According to ML-r2SCAN shifted to the HSE06 gap, PaLiPN in P4/nmm, #129 has a refractive index perpendicular to the c axis at 589 nm of 4.7. According to ML-r2SCAN shifted to the HSE06 gap, MgBeSe2 in I-42d has a refractive index perpendicular to the c axis at 589 nm of 2.3.